Task: estimate the ML-DFT-r2SCAN result for intermetallic Ca2Ru (space group No. 12).
Answer: reflectance at a wavelength of 550 nm 49.4 %

Task: estimate the ML-r2SCAN+rVV10 result for In2Te4Pt6Se9 (space group Pmm2).
Answer: reflectance at a wavelength of 550 nm 45.6 %

Task: estimate the ML-DFT-r2SCAN result for intermetallic Y4MgAlAg2 (space group No. 166).
Answer: reflectance at a wavelength of 550 nm 48.1 %

Q: What does ML-DFT-r2SCAN give for NiAs2Si6 (space group No. 189)?
A: The reflectance at a wavelength of 550 nm is 53.0 %.